ML estimates for materials that may not exist (not calculations)

Calculations on triclinic barium tetraphosphate (Ba<sub>3</sub>P<sub>4</sub>O<sub>13</sub>) (#1) with ML-r2SCAN yield a direction-averaged phonon thermal conductivity of the isotopically pure crystal at 300 K from the Boltzmann transport equation with r2SCAN of 0.74 W m⁻¹ K⁻¹.
Calculations on crystalline IrTc deposited on HfO<sub>2</sub> with ML-r2SCAN (remark: a learned potential made the glass; this method failed a lab check) yield an EWF of 4.60 eV.
Calculations on orthorhombic MnFePo<sub>2</sub> (#49) with ML-r2SCAN yield an electronic contribution to the dielectric constant of 11.1.
With ML-r2SCAN with HSE06 band edges, we obtain for a V<sub>O</sub> center in monoclinic TlTaO<sub>4</sub> (#13) (remark: further charges may be stable) an acceptor ionization energy (-/0) of 3.20 eV.